Machine-learning estimates, not calculations

[ML-estimated HSE06] sapphire (Al2O3), nearest-neighbour pair of Se on the O sublattice and substitutional C on the O site (remark: shallow levels aren't counted): -1/-2 charge-state transition energy above the VBM = 5.19 eV
[ML-HSE06] monoclinic ZrO2 (P21/c), P_O-Si_Zr complex (remark: shallow levels aren't counted): ε(+7/+5) above the valence band maximum = 1.23 eV